Estimates, from a fitted model

# ML-estimated energy gap [electron-volts]; ML-estimated Young's modulus [gigapascals]
CdNbGe2N4: 1.7, 190
K3Sb0.75P0.25: 1.0, 17
Ce0.6Fe0.4In3S6: 1.4, 67
Y0.3In0.7O3: 3.8, 120
La2V4O13: 3.1, 76
ZnTmRbSe3: 2.5, 45
GaTb4SbSe9: 1.5, 71
NbRbS2O7: 3.8, 43
Hg2P0.8Bi1.2S5: 1.8, 39
PbSe0.2S0.8: 0.36, 72
As4Cr2O13: 3.0, 150
W2BiKO6: 1.5, 140
NbTl3S4: 2.2, 21
Al0.135Ga0.365In0.5P0.9As0.1: 2.0, 100
Cl2Fe2O4Sr2.99Ba0.01: 2.3, 100
Ni0.85Co0.15O: 3.7, 220
Cs2H9Re: 5.1, 16
Tb0.37Dy0.63CrO3: 3.0, 260
K2Hg3Br8: 3.1, 16
monoclinic PtTe0.75Se1.25O6 [P2_1/c]: 2.4, 59
EuV4O11: 1.9, 90
Co0.7Cu0.3I2: 2.4, 22
CdLiAsSe3: 1.8, 38
La3TeF3O6: 4.3, 120